Estimates, from a fitted model

For each compound: ML-estimated dielectric constant ε_∞; ML-estimated melting point [K]; ML-estimated mean atomic volume [Å³]; ML-estimated Debye temperature [kelvin]
Er₂O₇Zr₂ = 4.18 2500 12.96 515
KPdF3 = 3.23 1100 15.14 307
Ba4GaHfN5 = 6.0 1600 19.65 262
SeF6 [Im-3m] = 1.89 140 15.25 147
As₂Cs₈O₁₀Pd = 2.91 1000 23.8 166
CuN = 11.2 910 11.39 313
rhombohedral Ba₂Co₁₂Mg₂O₂₂ [No. 166] = 5.6 1700 10.85 439
Rb2SrO4 = 2.70 1100 19.21 246
Cl₃CoK = 2.87 730 24.3 212
Ba₂Sn = 17.2 1300 43.5 144
AgBrCl₉Lu₃ = 3.11 900 27.6 158
CsF₉MnMo = 2.29 670 16.67 215
LuO₄Sb = 3.82 2000 12.15 407
K4Mo5O17 = 3.19 900 16.34 255
RbCo(MoO4)2 = 3.60 1200 16.90 269
MnO₆Ti₂ = 6.9 1900 10.36 695
Ge₀.₇₅Sn₁.₂₅S = 14.9 810 23.6 226
BrMg = 4.42 950 24.2 235
Pb₁.₈₃Mg₀.₇Nb₁.₃O₆.₃₉ = 5.5 1500 13.30 341
Al₀.₈₇In₀.₁₃N = 4.40 2300 11.02 788
Ti₀.₉₃Pb₀.₀₇O₂ = 6.2 1900 10.90 635
Fe3AgF7 = 2.41 1100 12.68 344
ClPZr = 7.2 1300 22.9 271
GeIr₂S₅ = 11.3 1500 17.43 333
LiNbO₅Ti = 4.62 1600 11.91 543
EuGd₂GeP₄ = 11.6 1700 22.9 283
Rb₀.₅Cs₀.₅O₁.₈₇ = 2.59 690 23.1 148
tetragonal SrLaGa₀.₂Al₀.₈O₄ [No. 139] = 3.93 2000 13.04 489
Rb3TaO4 = 2.69 1300 21.2 198
InO₁₄RbW₄ = 4.03 1200 14.96 282
Nd₀.₆₇Ni₀.₃₃MnO₃ = 5.8 1800 11.02 460
KO₂Rb₃ = 3.06 880 24.3 194